crystal; method; remark; work of separation [J/m²]
two-layer CrTe2; ML-r2SCAN+rVV10; this method failed a lab check; 0.509
two-layer MoCoAsO6; ML-r2SCAN+rVV10; this method failed a lab check; 0.491
2L-NbS2Br2 (SG 12); ML-r2SCAN+rVV10; this method failed a lab check; 0.224
two-layer MgCu3Cl2(OH)6; ML-r2SCAN+rVV10; this method failed a lab check; 0.740
two-layer WS2; ML-r2SCAN+rVV10; this method failed a lab check; 0.344
two-layer ScSe5; ML-r2SCAN+rVV10; this method failed a lab check; 0.312
two-layer CrI3; ML-r2SCAN+rVV10; this method failed a lab check; 0.212
two-layer As2O3; ML-r2SCAN+rVV10; this method failed a lab check; 0.285
bilayer LaSe2S; ML-r2SCAN+rVV10; this method failed a lab check; 0.364
two-layer MgIn2Te4; ML-r2SCAN+rVV10; this method failed a lab check; 0.241
bilayer PbBi2Se4; ML-r2SCAN+rVV10; this method failed a lab check; 0.294
two-layer Pb2P2Se5; ML-r2SCAN+rVV10; this method failed a lab check; 0.285